Surrogate-model predictions

Calculations on Mg at a site normally held by Ga with one Y atom in place of a host Ga atom as its nearest neighbour in wurtzite GaN [P63mc] with surrogate HSE06 yield a binding energy of the 0 complex of 0.08 eV.
With ML-predicted HSE06, we obtain for interstitial N directly beside one Y atom in place of a host Hf atom in HfO2 [Pca21] a fixed-charge binding energy (q = +1) of 0.55 eV.
With ML-predicted HSE06, we obtain for Sc on Si's site next to interstitial H in 4H-SiC an equilibrium binding energy at mid-gap of 1.69 eV.
Calculations on substitutional C on the O site with substitutional N on the O site as its nearest neighbour in β-Ga2O3 with ML-predicted HSE06 yield an equilibrium binding energy at the conduction band's bottom of 0.42 eV.
Calculations on Mn migration by the interstitial mechanism in ZrO2 [P42/nmc] (tetragonal, charge +3) with surrogate HSE06 yield a migration energy of 1.72 eV.
Calculations on the nearest-neighbour pair of the Fe_Al substitutional defect and Hf occupying one Al site in α-Al2O3 with ML-estimated HSE06 yield a Fermi-level-dependent binding energy at mid-gap of 0.81 eV.
Calculations on a single C interstitial directly beside one Se atom in place of a host O atom in alpha-quartz GeO2 [P3121] with ML-HSE06 (remark: shallow levels aren't counted) yield a transition level above valence band (+4/+2) of 0.25 eV.
Calculations on a nearest-neighbor pair of Re replacing a Si atom and a Pd_Si substitution in diamond cubic Si [Fd-3m] with ML-predicted HSE06 (remark: shallow levels aren't counted) yield a transition level for 0/-1 relative to the VBM of 0.96 eV.
With surrogate HSE06, we obtain for a C_N substitution paired with C substituting for N in β-Si3N4 an equilibrium binding energy at mid-gap of -0.53 eV.
Calculations on Mg on Si's site next to interstitial vanadium (V, which isn't a vacancy) in α-quartz SiO2 [P3221] with surrogate DFT-HSE06 yield a binding energy (positive if they attract) (Fermi level at mid-gap) of 3.14 eV.
With ML-estimated HSE06, we obtain for a zirconium vacancy beside yttrium substituting for zirconium in Hf0.5Zr0.5O2 in hafnia's polar orthorhombic form, with Hf and Zr in alternate (001) planes an energy lowering upon pairing, Y_Zr(0) + v_Zr(0) → Y_Zr–v_Zr(0) of 0.87 eV.
Calculations on the Be-on-Ga substitution next to the La-on-Ga substitution in InGaZnO4 [P2/m] (an ordered alloy) with ML-HSE06 yield a binding energy (positive if they attract) (Be_Ga(0) + La_Ga(+1) → Be_Ga–La_Ga(+1)) of 1.07 eV.
With estimated HSE06, we obtain for Ag on Zn's site next to C on Zn's site in wurtzite ZnO [P63mc] a binding energy (positive if they attract) (Fermi level at the conduction band's bottom) of 1.01 eV.
Calculations on a complex of Cl in place of one N atom and P replacing a N atom in orthorhombic Si2N2O with ML-estimated HSE06 (remark: shallow levels aren't counted) yield a location of ε(+2/0) above the valence band edge of 3.52 eV.